Surrogate-model predictions

2H-WSe2 [P63/mmc], Se vacancy next to an extra, interstitial Na atom by surrogate HSE06 → charge-conserving binding energy for v_Se(0) + Na_i(+1) → v_Se–Na_i(+1) 0.34 eV
3C-SiC [F-43m], W at a site normally held by Si with one N atom in an interstitial position as its nearest neighbour by estimated HSE06 (remark: shallow levels aren't counted) → ε(+1/0) − E_V 1.81 eV
orthorhombic NiSi, Sb on the Si site paired with a Si vacancy by surrogate r2SCAN → hopping barrier for long-range diffusion 1.76 eV
ZnO [P63mc], Mo_Zn with a neighbouring V_Zn [-1], wurtzite by ML-predicted HSE06 → migration energy 1.64 eV
germanium, substitutional Zn on the Ge site adjacent to Fe at an interstitial site by ML-estimated HSE06 → binding energy (positive if they attract) (Zn_Ge(-2) + Fe_i(+1) → Zn_Ge–Fe_i(-1)) 0.82 eV
tungstenite (WS2) [P63/mmc], Hf atom occupying a W site next to Se at a S site by ML-estimated HSE06 (remark: shallow levels aren't counted) → energy of the -1/-2 transition above the valence band top 0.6 eV
β-Ga2O3, complex of a single Ta atom replacing Ga and a single Ge atom replacing Ga at nearest-neighbour separation by ML-estimated HSE06 (remark: shallow levels aren't counted) → transition level above valence band (+3/+2) 3.01 eV
wurtzite GaN, 1NN complex of the O-on-N substitution with one Mn atom in an interstitial position by surrogate HSE06 → association energy for O_N(+1) + Mn_i(+2) → O_N–Mn_i(+3) -1.32 eV
diamond cubic Si [Fd-3m], first-neighbour pair formed by Bi at a site normally held by Si and substitutional F on the Si site by ML-estimated HSE06 → stabilization energy of the pair in Bi_Si(0) + F_Si(-1) → Bi_Si–F_Si(-1) 1.9 eV
alpha-Al2O3 [R-3c], 1NN complex of a single Ge atom replacing Al with the As_O substitutional defect by ML-predicted HSE06 → binding energy, neutral complex from neutral partners 3.91 eV
w-AlN, nearest-neighbour pair of one Cl atom in place of a host N atom and Mg substituting for Al by ML-estimated HSE06 → binding energy for E_F pinned at the valence band's top 0.87 eV
beta-Si3N4 [P63/m], Ga_Si substitution paired with a Li_i interstitial by surrogate HSE06 (remark: shallow levels aren't counted) → transition level for 0/-2 relative to the VBM 5.2 eV